Surrogate-model predictions

Fm-3m LaH2(111) on Fm-3m PbTe(111) | ML-r²SCAN+rVV10 (remark: this method failed a lab check: work of separation) | work of separation: 1.21 J/m²
TiTc(100) [Pm-3m] covered by BaMoO3(100) [Pm-3m] | ML-r²SCAN+rVV10 | work of separation: 3.22 J/m²
CoPt(100) [P4/mmm] covered by TaN(11-20) [P-62m] | ML-r²SCAN+rVV10 | work of separation: 2.87 J/m²
ZnSb(010) [Pbca] covered by Be(0001) [P63/mmc] | ML-r²SCAN+rVV10 (remark: this method failed a lab check: work of separation) | work of separation: 1.39 J/m²
PrCd(111) [Pm-3m] covered by SrPd5(0001) [P6/mmm] | ML-r²SCAN+rVV10 | work of separation: 4.05 J/m²
zabuyelite-type Li2CO3(001)–CuPd(110) interface | ML-r²SCAN+rVV10 (remark: this method failed a lab check: a work of adhesion's change between two substrates) | work of separation: 0.51 J/m²
KSmS2(0001) [R-3m] covered by MgB2(0001) [P6/mmm] | ML-r²SCAN+rVV10 (remark: this method failed a lab check: work of separation) | work of separation: 0.51 J/m²
cubic perovskite-type KTaO3(110)–Al(111) interface | ML-r²SCAN+rVV10 (remark: this method failed a lab check: a work of adhesion's change between two substrates) | work of separation: 1.06 J/m²
CsAu(100) [Pm-3m] covered by TlBiS2(10-14) [R-3m] | ML-r²SCAN+rVV10 | work of separation: 0.57 J/m²
ZnSb2O6(101) [P42/mnm] covered by Ag4SiO4(110) [P42/n] | ML-r²SCAN+rVV10 | work of separation: 1.28 J/m²
I-4 ZnAl2Se4(100) on Pna21 MgGeN2(010) | ML-r²SCAN+rVV10 | work of separation: 0.43 J/m²
Ba3P4(010) [Fdd2] covered by CuGaS2(101) [I-42d] | ML-r²SCAN+rVV10 | work of separation: 0.85 J/m²